# ML estimates for materials that may not exist

With ML-r2SCAN+rVV10, we obtain for MgSnAsP (0 1 0) in Cc an E_surf of 0.83 J/m2.
With ML-DFT (r2SCAN), we obtain for GdCoAl4 (1 5 0) in Cmcm an E_surf of 1.55 J/m2.
Calculations on W2Mn21B6 (2 1 3) in I4mm with ML-DFT (r2SCAN) yield an E_surf of 2.37 J/m2.
Calculations on the (10-1) surface of Y3GeSe2 in C2/m with ML-r2SCAN+rVV10 yield an E_surf of 0.84 J/m2.
With ML-r2SCAN+rVV10, we obtain for Sc7SnAs4Se7 (1 0 0) in Immm an E_surf of 0.69 J/m2.
With ML-DFT (r2SCAN), we obtain for the (100) surface of Sc2Pt2Sn in P4/mbm an E_surf of 1.42 J/m2.
With ML-DFT (r2SCAN), we obtain for V3NiO (0 1 0) in Cmcm an E_surf of 1.91 J/m2.
With ML-DFT (r2SCAN), we obtain for Mg5Ga6 (10-11) in P3m1 an E_surf of 0.70 J/m2.
Calculations on the (01-1) surface of AgNi2TeO6 in P1 with ML-r2SCAN+U yield an E_surf of 1.04 J/m2.
Calculations on the (221) surface of Pd4Os4SnTa3 in P-43m with ML-DFT (r2SCAN) yield an E_surf of 2.16 J/m2.
With ML-DFT (r2SCAN), we obtain for Sc15VFeRu8Ga7 (10-14) in R3m an E_surf of 1.67 J/m2.
Calculations on Sr3W4O11 (1 0 -1) in P-1 with ML-r2SCAN+rVV10 yield an E_surf of 1.37 J/m2.
Calculations on Zn6Ge3P8 (1 0 0) in P-4m2 with ML-DFT (r2SCAN) yield an E_surf of 0.82 J/m2.
Calculations on AlSb (0 1 0) in Cmmm with ML-DFT (PBEsol) yield an E_surf of 0.28 J/m2.
With ML-DFT (r2SCAN), we obtain for Zr3Si2 (1 0 2) in P4/mbm an E_surf of 2.12 J/m2.
With ML-DFT (r2SCAN), we obtain for Ca8Mg2In4Pt (1 1 0) in I4/mmm an E_surf of 0.68 J/m2.